Within ML-r2SCAN+rVV10, Fm-3m CaF2(111) on P21/c Ba2Bi2O5(100) (remark: this method failed a lab check) is found to have a work of separation W_sep of 0.44 J/m^2.